ML estimates for real and hypothetical materials

With ML-r²SCAN, we obtain for amorphous SiO2/HfO2 with an oxide layer of 50% La and 50% Pa (remark: a learned potential made the glass; this method failed a lab check; the HfO2 is largely crystalline) a threshold shift of -0.35 V.
With ML-r²SCAN, we obtain for an amorphous SiO2/HfO2 gate stack with 3.6×10¹⁴ cations/cm² in its TmO_x dipole layer (remark: a learned potential made the glass; this method failed a lab check; the HfO2 is largely crystalline) a threshold shift of -0.24 V.
Calculations on amorphous SiO2/HfO2 with a mixed-oxide dipole layer (50% P, 50% Ti) with ML-r²SCAN (remark: a learned potential made the glass; this method failed a lab check; the HfO2 is largely crystalline) yield a threshold shift of -0.31 V.
Calculations on amorphous SiO2/HfO2 with a mixed-oxide dipole layer (75% Ta, 25% Tb) with ML-r²SCAN (remark: a learned potential made the glass; this method failed a lab check; the HfO2 is largely crystalline) yield a threshold shift of -0.16 V.
Calculations on amorphous SiO2/HfO2 with a mixed-oxide dipole layer (75% Gd, 25% U) with ML-r²SCAN (remark: a learned potential made the glass; this method failed a lab check; the HfO2 is largely crystalline) yield a threshold shift of -0.31 V.
With ML-r²SCAN, we obtain for an amorphous SiO2/HfO2 gate stack with 3.6×10¹⁴ cations/cm² in its NbO_x dipole layer (remark: a learned potential made the glass; this method failed a lab check; the HfO2 is largely crystalline) a threshold shift of -0.24 V.
With ML-r²SCAN, we obtain for amorphous SiO2/HfO2 with a mixed-oxide dipole layer (75% Ho, 25% Ta) (remark: a learned potential made the glass; this method failed a lab check; the HfO2 is largely crystalline) a threshold shift of -0.23 V.
With ML-r²SCAN, we obtain for amorphous SiO2/HfO2 with a mixed-oxide dipole layer (75% U, 25% Po) (remark: a learned potential made the glass; this method failed a lab check; the HfO2 is largely crystalline) a threshold shift of -0.52 V.
Calculations on amorphous SiO2/HfO2 with a mixed-oxide dipole layer (75% Ta, 25% P) with ML-r²SCAN (remark: a learned potential made the glass; this method failed a lab check; the HfO2 is largely crystalline) yield a threshold shift of -0.31 V.
Calculations on amorphous SiO2/HfO2 with an oxide layer of 75% Al and 25% Ag with ML-r²SCAN (remark: a learned potential made the glass; this method failed a lab check; the HfO2 is largely crystalline) yield a threshold shift of -0.35 V.
Calculations on amorphous SiO2/HfO2 with a mixed-oxide dipole layer (50% Cs, 50% Eu) with ML-r²SCAN (remark: a learned potential made the glass; this method failed a lab check; the HfO2 is largely crystalline) yield a threshold shift of -1.33 V.
Calculations on amorphous SiO2/HfO2 with a mixed-oxide dipole layer (75% Be, 25% La) with ML-r²SCAN (remark: a learned potential made the glass; this method failed a lab check; the HfO2 is largely crystalline) yield a threshold shift of -0.17 V.